Surrogate-model predictions

Calculations on Cu₂GeTe₃(121) deposited on Si₂N₂O(100) with surrogate r2SCAN+rVV10 (remark: this method failed a lab check: work of separation) yield a work of separation of 2 J/m².
Calculations on cubic C(100) deposited on PtS(101) with surrogate r2SCAN+rVV10 yield a work of separation of 2.7 J/m².
Calculations on ZrB₁₂(111) deposited on MoO₃(100) with surrogate r2SCAN+rVV10 (remark: this method failed a lab check: work of separation) yield a work of separation of 1.7 J/m².
Calculations on Pm-3m Ti3AlC(100) on R-3m HgIn(10-14) with surrogate r2SCAN+rVV10 yield a work of separation of 2 J/m².
Calculations on Ti₃AlC(100) deposited on TaB₂(10-11) with surrogate r2SCAN+rVV10 yield a work of separation of 3.4 J/m².
With surrogate r2SCAN+rVV10, we obtain for Pm-3m SrTiO3(110) on Fm-3m KBr(110) a work of separation of 0.5 J/m².
Calculations on the AgMg(110)/AlN(11−20) interface with surrogate r2SCAN+rVV10 (remark: this method failed its lab check) yield a work of separation of 1.3 J/m².
Calculations on CoPt(100) deposited on KLaO₂(10-14) with surrogate r2SCAN+rVV10 (remark: this method failed a lab check: work of separation) yield a work of separation of 1.6 J/m².